{"formula": "a-ZrO₂ with a CdMo metal gate", "xc": "ML-DFT-r2SCAN", "remark": "a learned potential made the glass; this method failed a lab check", "effective metal work function [eV]": 3.89}
{"formula": "(001)-oriented FePd₂Pt₂ surface", "sg": "C2/m", "xc": "ML-DFT-PBEsol", "work function Φ [eV]": 5.05}
{"formula": "YScO3/PbSnO3 on BiAl0.75Ga0.25O3(001)", "xc": "an ML model of a dielectric-dependent hybrid with spin–orbit coupling", "remark": "this method failed a lab check", "valence band step from PbSnO₃ to YScO₃ [eV]": -0.61}
{"formula": "NaGeSiN3", "sg": "P1", "xc": "ML-DFT-HSE06", "predicted VBM–CBM gap [eV]": 4.83}
{"formula": "Cd(0001)/Mg₂SiO₄(100) stack", "xc": "ML-r2SCAN+rVV10 with HSE06 band edges", "n-SBH [eV]": 3.17}
{"formula": "Sc₃Ga₅O₁₂", "sg": "Ia3̄d", "xc": "ML-DFT-r2SCAN", "CBM effective mass [m_0]": 0.96}
{"formula": "Cmcm CrB(010) on I4/mmm Ca4P2O(001)", "xc": "ML-r2SCAN+rVV10 with HSE06 band edges", "remark": "this method failed a lab check", "n-SBH [eV]": 0.27}
{"formula": "interface of In₀.₁₈₇₅Al₀.₃₁₂₅Ga₀.₅As with In₀.₁₂₅Al₀.₈₇₅As₀.₉₃₇₅Sb₀.₀₆₂₅ on a (001) GaAs substrate", "xc": "ML-HSE06 with spin–orbit coupling", "remark": "this method failed a lab check", "conduction band step from In₀.₁₈₇₅Al₀.₃₁₂₅Ga₀.₅As to In₀.₁₂₅Al₀.₈₇₅As₀.₉₃₇₅Sb₀.₀₆₂₅ [eV]": -0.03}
{"formula": "Si₂AsPCl₂", "sg": "P2₁", "case": "S_Cl center", "xc": "an ML model of the study of a defect (r2SCAN+rVV10, against HSE06's band edges, with one trapped carrier's self-interaction removed)", "remark": "further charges may be stable", "energy of formation of the defect with the Fermi energy at the gap centre, in the growth limit that favours it [eV]": 1.11}
{"formula": "NaTaO₂", "sg": "P6₃/mmc", "xc": "ML-DFT-r2SCAN", "valence-band hole effective mass [m_0]": 0.65}
{"formula": "R3̄m Ti₅Al₂C₃(0001)/I4̄2m Cu₂CdGeTe₄(001) interface", "xc": "ML-r2SCAN+rVV10 with HSE06 band edges", "remark": "this method failed a lab check", "n-SBH [eV]": 0.36}
{"formula": "Mg(OH)₂ homobilayer", "xc": "ML-r2SCAN+rVV10", "remark": "this method failed a lab check", "reversible work of separation per unit interface area [J/m²]": 0.553}